| Formula | Symmetry | Case | Theory | Remark | Charge-state +1 formation energy (EF at the VB maximum) [eV] |
|---|---|---|---|---|---|
| CuP2Se | Pbca | iodine substitutional on selenium (I_Se), under the most favorable growth conditions for the defect | ML-r2SCAN+rVV10 with HSE06 band edges | further charges may be stable | 1.14 |
| Sr2OTe | P4/nmm | nitrogen substitutional on oxygen (N_O), under the most favorable growth conditions for the defect | ML-r2SCAN+rVV10 with HSE06 band edges | further charges may be stable | 0.71 |
| orthorhombic zirconium tungstate phosphate | - | chlorine substitutional on oxygen (Cl_O), under the most favorable growth conditions for the defect | ML-r2SCAN with HSE06 band edges | further charges may be stable | -1.79 |
| Mg5CdS6 | C2/m | chlorine substitutional on sulfur (Cl_S), under the most favorable growth conditions for the defect | ML-r2SCAN with HSE06 band edges | further charges may be stable | -1.41 |
| ordered In0.25Ga0.75N | P3m1 | hydrogen at an interstitial site (H_i), under the most favorable growth conditions for the defect | ML-r2SCAN with HSE06 band edges | further charges may be stable | 0.01 |
| CaSe | Fm-3m | Fe on Ca's site, in the growth that favours it most | ML-r2SCAN+rVV10 with HSE06 band edges | further charges may be stable | 0.40 |
| AgMg2GaTe4 | I-42m | Pd on Mg's site, in the growth that favours it most | ML-r2SCAN+rVV10 with HSE06 band edges | further charges may be stable | 0.91 |
| Hg2MgTe3 | Cmc21 | nitrogen substitutional on tellurium (N_Te), under the most favorable growth conditions for the defect | ML-r2SCAN+rVV10 with HSE06 band edges | further charges may be stable | 4.11 |